Formula; Space group; Theory; Result
La2Y2MnO7; P1; ML-HSE; electronic permittivity 4.0
Ca2MgZn6N6; I4/mcm; ML-r²SCAN; electronic permittivity by r2SCAN 6.9
Cs4FeIrO6; C2; ML-r²SCAN+U and HSE06; electronic permittivity 4.2
MgPdW2O8; P42/mmc; ML-r²SCANh; electronic permittivity 3.3
Na3CaMg2(PO4)3; Cmcm; ML-HSE06, on the structure from r²SCAN+U; electronic permittivity 2.5
MnWO3; R-3; ML-HSE; electronic permittivity 7.6
Cs3NiO2; P42/mnm; ML-r²SCAN and HSE06; electronic permittivity 3.5
K2SrF4; I4/mmm; ML-r²SCAN; electronic permittivity by r2SCAN 1.9
W2O3(PO4)2; Pnma; ML-HSE; electronic permittivity 3.3
Fe2W3O12; R-3; ML-r²SCAN+U and HSE06; electronic permittivity 3.4
Al3TaO7; P-1; ML-r²SCANh; electronic permittivity 3.5
Na2SnTe2; Cmc21; ML-HSE; electronic permittivity 7.9
Ba2SrTeO6; P1; ML-HSE; electronic permittivity 3.4
Zn2Ga2O5; Pmc21; ML-HSE; electronic permittivity 3.5
C6H4N2S3; Cc; ML-HSE; electronic permittivity 3.5
BaV2O6; P21/c; ML-HSE; electronic permittivity 4.7